# Predictions of a model fitted to DFT for possibly hypothetical materials (not simulated directly)

Sn₄CoSc₅ [P4/mmm, no. 123]
functional: ML-r2SCAN
C33: 125 GPa

N₂H₇Zn₄As₃O₁₂ [I-4m2, no. 119]
functional: ML-r2SCAN
C33: 83 GPa

Ca₆Ce₄Al₅Si₁₅Ir₃₅ [I-4m2, no. 119]
functional: ML-r2SCAN
C33: 310 GPa

Al₂SbAs [Ibam, no. 72]
functional: ML-r2SCAN
C33: 104 GPa

TaIrSr₂O₆ [R-3m, no. 166]
functional: ML-r2SCAN
C33: 296 GPa

IrHfSi [Pnma, no. 62]
functional: ML-r2SCAN
C33: 400 GPa

Co₃Mn₃Si₂ [Pmmm, no. 47]
functional: ML-r2SCAN
C33: 280 GPa

CdO₂F [P-1, no. 2]
functional: ML-r²SCAN+U+rVV10
C33: 55 GPa

Rh₅ZnTa₆ [Cmmm, no. 65]
functional: ML-r2SCAN
C33: 351 GPa

Ge3Pd [P4/mmm]
functional: ML-r2SCAN
C33: 163 GPa

Ca₄Sr₃BaGe₄ [I2₁2₁2₁, no. 24]
functional: ML-r2SCAN
C33: 59 GPa

La2Mn8GaRu4 [I-42m]
functional: ML-r2SCAN
C33: 143 GPa

TaSmGe [Pnma, no. 62]
functional: ML-r2SCAN
C33: 187 GPa

La₂Zr₅ [C2/m, no. 12]
functional: ML-r2SCAN
C33: 89 GPa

Ge₃Pb₂Se₅S₄ [P-1, no. 2]
functional: ML-r2SCAN
C33: 40 GPa

Li₆PSe₅I [Cc, no. 9]
functional: ML-r2SCAN
C33: 46 GPa

YHf₅C₅ [C2/m, no. 12]
functional: ML-r2SCAN
C33: 391 GPa

Zn₂AgZr₂ [P4/mbm, no. 127]
functional: ML-r2SCAN
C33: 147 GPa

Mo₄PuRb₄O₁₆ [I4₁/a, no. 88]
functional: ML-r2SCAN
C33: 54 GPa

Hg₂ZnBe₈MgP₈ [P-62m, no. 189]
functional: ML-r2SCAN
C33: 151 GPa

Li₈Se₇ [R-3m, no. 166]
functional: ML-r2SCAN
C33: 69 GPa

Zr3RuGe3 [Pnma]
functional: ML-r2SCAN
C33: 263 GPa

TiDyAlC [P-6m2]
functional: ML-r2SCAN
C33: 195 GPa

AlInZn₂V₂ [P4/mmm, no. 123]
functional: ML-r2SCAN
C33: 161 GPa

LaBeP [P-6m2]
functional: ML-r2SCAN
C33: 168 GPa

SrTm₂BaO₅ [Pnma, no. 62]
functional: ML-r2SCAN
C33: 210 GPa

Ni₄Ti₂CuAs₄ [Pm, no. 6]
functional: ML-r2SCAN
C33: 245 GPa

SnZnAg₂TeS₃ [Cm, no. 8]
functional: ML-r²SCAN+rVV10 and r²SCAN
C33: 74 GPa

Rh₂Ni₄Sr [I4/mcm, no. 140]
functional: ML-r2SCAN
C33: 270 GPa

Mg₃SeTe₂ [Immm, no. 71]
functional: ML-r2SCAN
C33: 107 GPa

TaBe₂N₃ [C2/m, no. 12]
functional: ML-r2SCAN
C33: 417 GPa

IrGa₄SrK [P4₂, no. 77]
functional: ML-r2SCAN
C33: 64 GPa